Estimates, from a fitted model

Columns: ML-estimated ε_∞; ML-estimated forbidden gap [eV]; ML-estimated characteristic Debye temperature [K]; ML-estimated formation enthalpy [eV/atom]; ML-estimated volume per atom [Å³]
Zn₃Sb₃As₅ | 18.0 0.66 256 -0.11 25
CdInSbO | 12.6 0.45 185 -0.73 22
Rb₀.₉₂Cs₀.₀₈F | 1.97 9.96 219 -2.87 23
MnBi₀.₅Sb₁.₅Te₄ | 28.6 0.14 163 -0.25 30
monoclinic PbBr₄ (lead tetrabromide) (P2₁/c) | 4.87 2.17 103 -0.57 36
Ga₂W₃N₆ | 10.7 1.12 484 -0.49 10.6
CdSe₀.₈₁Te₀.₁₉ | 6.5 1.51 176 -0.68 29
MnPb4S7 | 11.0 0.91 185 -0.47 24
YbH₃ (ytterbium trihydride) | 7.3 1.81 347 -0.51 9.4
rhombohedral MnBi₀.₁Sb₁.₉Te₄ (R3̄m) | 31.9 0.19 168 -0.25 30
In4As3Sb | 12.9 0.20 233 -0.24 29
Sn₂HgS₄ | 7.8 1.64 191 -0.45 24
monoclinic HfBr₄ (hafnium tetrabromide) (P2/c) | 3.70 3.98 116 -1.58 32
CrAsS4 | 8.0 1.15 268 -0.43 21
Cs₀.₇Rb₀.₃S₁.₈₇ | 3.61 2.56 144 -0.87 33
SrAs₂SO₇ | 3.03 4.79 296 -1.89 14.8
HS₂.₈₅Se₀.₁₅ | 4.67 2.57 208 -0.01 19.6
rhombohedral VCO₃ (R3̄c) | 4.05 2.16 590 -1.98 9.4
Rb₂Ca₂SnO₄ | 3.54 3.47 292 -2.29 19.4
PtCo₀.₅Ba₀.₅O₂ | 6.6 0.90 273 -1.41 14.2
Ba2Zn2Fe12N22 | 9.8 0.64 459 -0.15 11.9
Mg₀.₅₃Fe₀.₄₇O | 3.87 2.83 638 -2.34 9.8
HfH₄ | 7.2 2.59 467 -0.32 7.5
TlNd(SO4)2 | 3.14 5.69 303 -2.14 14.0
CsZnF₃ (cesium zinc trifluoride) | 2.22 7.74 272 -2.86 17.1
Sr₃HgIBr₆ | 3.60 3.59 144 -1.98 33
Sr₂Mg₂Fe₁₂O₂₂ | 4.83 1.98 502 -2.04 11.6
Cd₂HgP₂ | 15.2 0.63 185 -0.12 22
BiCl₄Br | 4.27 2.29 124 -0.71 31
EuBe2P2 | 9.6 0.97 441 -0.91 17.0
SrV₂O₅ | 3.84 1.48 412 -2.83 13.2
CsTbTi₃S₈ | 7.3 0.76 262 -1.67 24